These calculated values have been blurred a little, so none is exact

At the approximate HSE06 level, one Lu atom in place of a host Hf atom adjacent to substitutional Mg on the Hf site in m-HfO2 (remark: the host may rearrange around Lu_Hf–Mg_Hf(+1); the host may rearrange around Lu_Hf–Mg_Hf(0)) shows a ε(+1/0) measured down from the conduction band edge of 5.33 eV.